Estimates for ideal, clean interfaces

hexagonal Pt<sub>2</sub>B(0001)/δ-Ni<sub>2</sub>Si(001) stack | ML-estimated r2SCAN+rVV10 | work of separation per unit area: 3.86 J/m^2
tetragonal Zn<sub>3</sub>P<sub>2</sub>(001)/cubic BaZrO<sub>3</sub>(100) stack | ML-estimated r2SCAN+rVV10 | work of separation per unit area: 0.97 J/m^2
cubic Nb<sub>3</sub>Sn(111)/C15 NdPt<sub>2</sub>(100) stack | ML-estimated r2SCAN+rVV10 | work of separation per unit area: 3.71 J/m^2
cubic Co<sub>2</sub>MnSi(110)/α-Pt<sub>2</sub>Si(112) stack | ML-estimated r2SCAN+rVV10 | work of separation per unit area: 3.96 J/m^2
hexagonal YGa<sub>2</sub>(10-11)/orthorhombic InS(010) stack | ML-estimated r2SCAN+rVV10 (remark: this method failed a lab check: work of separation) | work of separation per unit area: 1.58 J/m^2
B2 VTc(100)/monoclinic CuAl(11-2) stack | ML-estimated r2SCAN+rVV10 | work of separation per unit area: 4.26 J/m^2
Fd-3m LaPt2(111) on P-3m1 HfS2(0001) | ML-estimated r2SCAN+rVV10 (remark: this method failed a lab check: work of separation) | work of separation per unit area: 1.5 J/m^2
cubic CaTe(100)/cubic NbRuSb(110) stack | ML-estimated r2SCAN+rVV10 | work of separation per unit area: 1.02 J/m^2
Pnnm OsP2(010) on P3121 GaAsO4(01-12) | ML-estimated r2SCAN+rVV10 | work of separation per unit area: 1.09 J/m^2
cubic Ca(110)/tetragonal MnPd(001) stack | ML-estimated r2SCAN+rVV10 | work of separation per unit area: 2.4 J/m^2
cubic MgAu(110)/rutile IrO<sub>2</sub>(100) stack | ML-estimated r2SCAN+rVV10 | work of separation per unit area: 3.21 J/m^2
orthorhombic V<sub>6</sub>Si<sub>5</sub>(011)/rhombohedral Ba<sub>3</sub>As<sub>2</sub>O<sub>8</sub>(01-12) stack | ML-estimated r2SCAN+rVV10 (remark: this method failed a lab check: work of separation) | work of separation per unit area: 1.02 J/m^2
Ni(111) on Ga-ended Ti2GaC(0001) (211 MAX structure) | ML-estimated r2SCAN+rVV10 (remark: this method has passed no lab check, and failed one on pairs that react) | interface separation energy: 4.27 J/m^2
cubic TiC(100)/orthorhombic PtO<sub>2</sub>(100) stack | ML-estimated r2SCAN+rVV10 (remark: this method failed a lab check: work of separation) | work of separation per unit area: 2.97 J/m^2
tetragonal Mn<sub>3</sub>Ga(001)/marcasite-type NiSb<sub>2</sub>(010) stack | ML-estimated r2SCAN+rVV10 | work of separation per unit area: 2.3 J/m^2
Pm-3m TaIr3(100) on Pm-3m Mg3NF3(100) | ML-estimated r2SCAN+rVV10 (remark: this method failed a lab check: work of separation) | work of separation per unit area: 1.93 J/m^2
cubic TiIr<sub>3</sub>(110)/bcc Li(110) stack | ML-estimated r2SCAN+rVV10 | work of separation per unit area: 3.21 J/m^2
cubic NiMnSb(100)/cubic TaC(100) stack | ML-estimated r2SCAN+rVV10 | work of separation per unit area: 2.36 J/m^2
hexagonal Nb<sub>2</sub>AlC(0001)/cubic MgAu(111) stack | ML-estimated r2SCAN+rVV10 | work of separation per unit area: 3.21 J/m^2
hexagonal Mn<sub>5</sub>Ge<sub>3</sub>(10-10)/SiO<sub>2</sub>(001) [I-42d] stack | ML-estimated r2SCAN+rVV10 (remark: this method failed a lab check: work of separation) | work of separation per unit area: 1.59 J/m^2
Bi(0001) deposited on Al-ended 211 MAX-type Ti<sub>2</sub>AlN(0001) | ML-estimated r2SCAN+rVV10 (remark: this method has passed no lab check, and failed one on pairs that react) | interface separation energy: 0.73 J/m^2
orthorhombic ScAlN<sub>2</sub>(010) [wurtzite (10-10)]/orthorhombic BaMgF<sub>4</sub>(010) stack | ML-estimated r2SCAN+rVV10 | work of separation per unit area: 0.93 J/m^2
Fd-3m MgCu2(110) on R-3c GaF3(10-14) | ML-estimated r2SCAN+rVV10 (remark: this method failed a lab check: work of separation) | work of separation per unit area: 2.38 J/m^2
P63/mmc Zr(10-10) on Immm K2PtS2(001) | ML-estimated r2SCAN+rVV10 (remark: this method failed a lab check: work of separation) | work of separation per unit area: 0.85 J/m^2